ZnS (zinc monosulfide) in R3m, Al_Zn by ML-HSE (remark: further charges may be stable) → transition level above valence band (+1/0) 3.45 eV
HgCd2Se2S in Cmc21, interstitial Li by ML-r2SCAN+rVV10 with HSE06 band edges (remark: further charges may be stable) → transition level above valence band (+1/0) 1.20 eV
BiMgVO5 in P2_1/c, W_V by ML-HSE (remark: further charges may be stable) → transition level above valence band (+1/0) 3.42 eV
Ga7AlSb8 in F-43m, Ga_i by ML-r2SCAN with HSE06 band edges (remark: further charges may be stable) → transition level above valence band (+1/0) 0.94 eV
ScPO4·2H2O in P21/c, Ga on H's site by ML-HSE (remark: further charges may be stable) → transition level above valence band (+1/0) 2.36 eV
RhAsSe in P2_13, F_Se by ML-r2SCAN with HSE06 band edges (remark: further charges may be stable) → transition level above valence band (+1/0) 1.25 eV
Sb2S5 in P212121, C on Sb's site by ML-DD-RSH-CAM (remark: further charges may be stable) → transition level above valence band (+1/0) 0.95 eV
Ge9H12C9I3Br3N2 in P-1, N_H by ML-r2SCAN with HSE06 band edges (remark: further charges may be stable) → transition level above valence band (+1/0) 0.16 eV